Calculated results with some random noise added

Within approximate HSE06, In on Hf's site next to N on O's site in monoclinic HfO2 (space group P21/c) is found to have a binding energy of the complex for In_Hf⁰ + N_O⁺⁴ → (In_Hf-N_O)⁺⁴ (positive means attraction) of 1.24 eV.